Within ML-HSE06 + spin-orbit coupling, In0.1875Ga0.8125As0.1875Sb0.8125/In0.9375Al0.0625As0.4375Sb0.5625 on AlAs0.375Sb0.625(110) (remark: this method failed a lab check) is found to have an electron barrier from the first layer into the second of -0.26 eV. Within ML-r²SCAN+rVV10 with HSE06 band edges, TiAl(101) on top of CaWO4(001) is found to have an electron barrier of 0.98 eV. Within ML-r²SCAN+rVV10, HSeO3 (Pna21) is found to have a mean electron mass of 2.34 electron masses. Within ML-r²SCAN+rVV10, tetragonal NaCuIn2Te4 (#121) is found to have a mean lattice thermal conductivity with one isotope of each element at 300 K by the Boltzmann equation in r2SCAN of 1.94 W/(m K). Within ML-r2SCAN meta-GGA, Y2Si5 (I41/amd) is found to have an energy of formation of -0.42 eV per atom. orthorhombic strontium trisulfide (#18) was studied in ML-r²SCAN and r²SCAN+rVV10, where its static permittivity equals 11.7. Within ML-r²SCAN+rVV10, amorphous ZrSiON (21.9 at.% Zr, 15.9 at.% Si, 35.5 at.% O and 26.7 at.% N) (remark: a learned potential made the glass) is found to have a formation energy of -2.48 eV/atom. Within ML-GGA-PBEsol, the (021) surface of La3Sc2Mn5GaGe2 (Pnma) is found to have a surface energy of 1.38 J/m². chekhovichite (Bi2Te2O5(TeO3)2) was studied in ML-r2SCAN meta-GGA, where its mean electron mass equals 1.96 electron masses. Within ML-HSE06 hybrid DFT, the point defect N_i in monoclinic Ga2WN4 (#9) (remark: further charges may be stable) is found to have a transition level above valence band (+1/0) of 1.46 eV. The point defect H_i in monoclinic Tl3BiI6 (#14) was studied in an ML model of the study of a defect (r²SCAN+rVV10, against HSE06's band edges) (remark: further charges may be stable), where its defect's formation energy in mid-gap, under the growth that favours it equals 1.77 eV. amorphous indium titanium gallium oxide (Ti/(In+Ti+Ga) = 0.4, Ga/(In+Ti+Ga) = 0.09) was studied in ML-r2SCAN meta-GGA (remark: a learned potential made the glass), where its static dielectric constant equals 20.0. Within ML-HSE06 + spin-orbit coupling, the In0.4375Ga0.5625As0.0625P0.9375/Al0.0625Ga0.9375As0.5P0.5 heterojunction on a (001) GaAs substrate (remark: this method failed a lab check) is found to have a hole barrier from the first layer into the second of -0.24 eV. Within ML-r2SCAN meta-GGA, the (101) face of triclinic Pd(PO4)(OH) (#2) is found to have a surface energy of 0.76 J/m². Within ML-r²SCAN+rVV10, rhombohedral MnIn3Bi3S10 (#166) (remark: without LO-TO splitting) is found to have a top optical phonon of 315 cm⁻¹. Within ML-r2SCAN meta-GGA, YAgMo2O8 (C2/m) is found to have a mean electron mass of 2.39 electron masses. Within ML-GGA-PBEsol, orthorhombic TiTaFe3 (#63) is found to have a bulk modulus of 232 GPa. Within ML-r2SCAN meta-GGA, the (010) monoclinic Li2CuGaAl2Ge6C12 surface (#7) is found to have an ionization potential of 4.28 eV. ZrN(100) covered by NiSi2(111) was studied in ML-r²SCAN+rVV10 (remark: this method failed a lab check), where its work of separation equals 2.03 J/m². the (310) cubic Fe3Ni24Ge5 surface (#221) was studied in ML-r2SCAN meta-GGA, where its work function equals 4.67 eV. Within an ML model of a dielectric-dependent hybrid + spin-orbit coupling, the β-Sc2O3/β-Al0.25In0.5Ga1.25O3 heterojunction on a (010) β-Al0.75Ga1.25O3 substrate (remark: this method failed a lab check) is found to have an electron barrier from the first layer into the second of -1.71 eV. the (111) tetragonal Pd5TlS surface (#123) was studied in ML-RPBE, where its adsorption energy of H by RPBE equals -0.49 eV. MnGa(001) covered by CuGaS2(101) was studied in ML-r²SCAN+rVV10 (remark: this method failed a lab check), where its work of separation equals 2.01 J/m². tetragonal Sc2SnTe (#123) was studied in ML-r2SCAN meta-GGA, where its predicted band gap equals 0.00 eV. Within ML-PBEsol+U, rhombohedral CaMgIn4O8 (#161) is found to have a static permittivity of 11.0. monolayer MoSSe (S side down) on ZrSiS was studied in ML-r²SCAN+rVV10 with HSE06 band edges (remark: this method failed a lab check), where its electron barrier equals 0.55 eV. Within ML-r²SCAN+D4, the (010) orthorhombic germanium diarsenide surface (#55) is found to have an ionization potential of 5.27 eV. the β-AlGaO3/β-Al1.5Ga0.5O3 heterojunction on a (001) β-Al0.25Ga1.75O3 substrate was studied in an ML model of a dielectric-dependent hybrid + spin-orbit coupling (remark: this method failed a lab check), where its hole barrier from the first layer into the second equals 0.17 eV. Within ML-r2SCAN meta-GGA, tetragonal MgPt5Ge (#123) is found to have a resistivity at 300 K of 15.3 μΩ cm. MgGeP2(001) covered by NaO(10-10) was studied in ML-r²SCAN+rVV10 (remark: this method failed a lab check), where its work of separation equals 1.60 J/m². rhombohedral Zn2Rh3In3 (#155) was studied in ML-r2SCAN meta-GGA, where its energy of formation equals -0.37 eV per atom. The neutral point defect V_Ba in orthorhombic BaLaSi2 (#74) (Ba-rich regime) was studied in ML-r2SCAN meta-GGA, where its defect formation energy equals 2.00 eV.